Machine-learning estimates, not calculations

SiC (space group F-43m), vacancy-mediated Zn diffusion, 3C, on Si's site, paired with a vacancy of Si, charge -1 | ML-predicted HSE06 | kinetic barrier to long-range diffusion: 4.7 eV
Y2O3 (space group Ia-3), interstitial Pd atoms with charge +4, bixbyite | ML-estimated r2SCAN | rate-limiting migration barrier: 1.8 eV
bulk 2H-WSe2, Cu_i defect directly beside O substituting for Se | ML-HSE06 | pair binding energy at total charge +1: 0.06 eV
wurtzite AlN (space group P63mc), complex of As at a N site and interstitial N | surrogate HSE06 (remark: shallow levels aren't counted) | (+4/+3) level measured from the valence band maximum: 0.25 eV
diamond (carbon), complex formed by cobalt in an interstitial position and vanadium at a substitutional site | ML-predicted HSE06 | binding energy of the complex (positive if bound) for (vanadium_C–Co_i)^{-} from vanadium_C^{-} + Co_i^{0}: 1.77 eV
low quartz (SiO2), As_O-Na_i complex | estimated HSE06 | binding energy of the neutral pair: 4.89 eV
hafnon (HfSiO4), nearest-neighbor pair of a Cu atom at an interstitial site and interstitial Co | estimated HSE06 | binding energy (positive if they attract) (Co_i(-1) + Cu_i(-1) + e⁻ → Co_i–Cu_i(-3)): 0.8 eV
monoclinic HfO2, aluminum atom occupying a hafnium site paired with potassium replacing a hafnium atom | estimated HSE06 (remark: shallow levels aren't counted) | transition level above valence band (-3/-4): 2.5 eV
beta-Si3N4 (space group P63/m), vacant N site in the first coordination shell of a single Sr atom replacing Si | ML-estimated HSE06 | complex binding energy, Sr_Si(-2) + v_N(-1) → Sr_Si–v_N(-3): 1.09 eV
wurtzite GaN, first-neighbour pair formed by an interstitial C atom and N at an interstitial site | estimated HSE06 (remark: shallow levels aren't counted) | transition level for +1/0 relative to the VBM: 2.57 eV
wurtzite ZnO, interstitial zinc complexed with a vanadium interstitial | estimated HSE | binding energy (positive if they attract) (Fermi level at the valence band's top): -1.99 eV
silicon, extra C atom between lattice sites and the Cr interstitial side by side | ML-estimated HSE06 (remark: shallow levels aren't counted) | +1/0 transition level relative to the CBM (downward): 0.89 eV